Machine-learning estimates for real and hypothetical materials (not calculations):

Calculations on KNa₆OsO₆ [R3̄m] with ML-r2SCAN yield a vibrational contribution to the free energy at 50 K of 52.5 meV/atom.
With ML-r2SCAN, we obtain for MnTiF₆ [P312] a vibrational contribution to the free energy at 50 K of 52.9 meV/atom.
With ML-r2SCAN, we obtain for LaTaON2 [Pmc21] a vibrational contribution to the free energy at 50 K of 60.4 meV/atom.
Calculations on TeO₃ [P6₃22] with ML-r2SCAN yield a vibrational contribution to the free energy at 50 K of 77.3 meV/atom.
Calculations on TiAl₁₀ [Fd3̄m] with ML-r2SCAN yield a vibrational contribution to the free energy at 50 K of 44.1 meV/atom.
With ML-r2SCAN, we obtain for ZnCdGaS₃ [Cm] a vibrational contribution to the free energy at 50 K of 35.5 meV/atom.
Calculations on spinel MgCo₂O₄ with ML-r2SCAN+U yield a vibrational contribution to the free energy at 50 K of 85.3 meV/atom.
With ML-r2SCAN, we obtain for NiGeSb₂O₆ [P2₁] a vibrational contribution to the free energy at 50 K of 64.2 meV/atom.
With ML-r2SCAN, we obtain for Al₃In₂Ag₅O₁₀ [P2₁/c] a vibrational contribution to the free energy at 50 K of 63.0 meV/atom.
With ML-r2SCAN+U, we obtain for ErNi₂ScO₅ [Pbam] a vibrational contribution to the free energy at 50 K of 62.5 meV/atom.
Calculations on Sr₂ZnCoO₂Te₂ [P3m1] with ML-r2SCAN yield a vibrational contribution to the free energy at 50 K of 33.8 meV/atom.
With ML-r2SCAN+U, we obtain for CoCr₃O₈ [C2/m] a vibrational contribution to the free energy at 50 K of 79.9 meV/atom.